Rough figures, taken from calculations and perturbed at random.

We consider an interfacial B_Ge or B_Si defect in the Si$_{0.5}$Ge$_{0.5}$/Si(001) heterostructure (sheet concentration of 1.69×10¹⁴ atoms/cm²) (remark: the alloy is an ordered stand-in), for which the approximate DFT (r2SCAN) solute segregation energy ΔE$_{seg}$ referenced to a bulk-like site in Si is -0.21 eV.
If you need the E$_{rel}$ (lowest found at r = 4.03 Å, q = +2, zero at the nearest pair) for a molybdenum-for-indium substitution paired with a nitrogen-for-oxygen substitution in bixbyite indium oxide, approximate DFT (r2SCAN) gives about 1.35 eV.
Going by approximate DFT (r2SCAN), the bulk-to-interface segregation energy ΔE$_{seg}$ (Si$_{0.5}$Ge$_{0.5}$ bulk reference) for Zn in place of Ge or Si at the interface of Si0.5Ge0.5 on Si(110) (0.6×10¹⁴ per cm²) (remark: the alloy is an ordered stand-in) should be 0.00 eV.
Result for F_i at the Si$_{0.5}$Ge$_{0.5}$/Si(111) heterointerface (sheet concentration of 0.65×10¹⁴ atoms/cm²) (remark: the alloy is an ordered stand-in), approximate DFT (r2SCAN) level, bulk-to-interface segregation energy ΔE$_{seg}$ (Si$_{0.5}$Ge$_{0.5}$ bulk reference): 0.12 eV.
The approximate hybrid DFT (HSE06) prediction for the [0 0 1] migration barrier of P$_{\mathrm{i}}$ diffusion in hafnium silicate (#141, zircon-type, q=+5) (remark: r2SCAN's barrier changed by -0.31 eV from the smaller supercell to the larger, so it may not be converged in the cell's size; In r2SCAN a form with the displaced host atom further from the guest, or the host further rearranged, lies up to 0.6 eV below the lowest compact form) is 1.28 eV.
Density functional theory with approximate DFT (r2SCAN) puts the peak energy of the highest guest-atom jump for vacancy-mediated chlorine diffusion on the oxygen sublattice in zirconia (#14, monoclinic, q=+3) at 1.0 eV.
In the approximate DFT (r2SCAN) description of the AlN/GaN(0001) heterostructure with an interfacial N atom replaced by Bi (sheet concentration of 2.85×10¹⁴ atoms/cm²), the bulk-to-interface segregation energy ΔE$_{seg}$ (AlN bulk reference) is -2.05 eV.
We consider Ti migration by the vacancy mechanism in Co (P63/mmc, hcp, on Co's site, paired with a vacancy of Co), for which the approximate DFT (r2SCAN) Q (diffusion) is 2.9 eV.
